| crystal | symmetry | system | theory | ionisation energy [eV] |
|---|---|---|---|---|
| MoZnCa2O6 (100) surface | #225 | from the bulk band edges | ML-DFT-HSE06 | 6.01 |
| SnZnAsP (011) surface | #24 | from the bulk band edges | ML-DFT-HSE06 | 4.92 |
| ZnCaSbF (100) surface | #129 | from the bulk band edges | ML-DFT-HSE06 | 3.61 |
| Ni2CsSe3 (10-10) surface | #164 | from the bulk band edges | ML-DFT-HSE06 | 4.55 |
| Cr7(PO4)6 | P-1 | (001) surface, from the bulk band edges | ML-r²SCAN+U | 4.84 |
| K4Si4Sn2Ge (114) surface | #141 | from the bulk band edges | ML-DFT-r2SCAN | 3.17 |
| Sr2OTe | P4/nmm | (001) surface, from the bulk band edges | ML-DFT-HSE06 | 4.76 |
| HfPbGeO5 (110) surface | #15 | from the bulk band edges | ML-DFT-r2SCAN | 6.20 |
| Pd2Na3SbO6 (010) surface | #12 | from the bulk band edges | ML-DFT-HSE06 | 4.85 |
| NiSr3Sb2O9 (10-10) surface | #194 | from the bulk band edges | ML-DFT-HSE06 | 5.82 |
| ordered Sr0.25Ca0.75Se (0001) surface | #166 | from the bulk band edges | ML-DFT-r2SCAN | 3.90 |
| Ag2KSbS3 (10-1) surface | #2 | from the bulk band edges | ML-DFT-HSE06 | 5.09 |
| CuCd9O10 | P-1 | (120) surface, from the bulk band edges | ML-r²SCAN+U | 4.78 |
| VCa3Br3 (010) surface | #63 | from the bulk band edges | ML-DFT-HSE06 | 3.59 |
| SbVO5 (011) surface | #62 | from the bulk band edges | ML-DFT-HSE06 | 10.23 |
| C8H14ClN3O4 | P-1 | (11-2) surface, from the bulk band edges | ML-r²SCAN+rVV10 | 6.23 |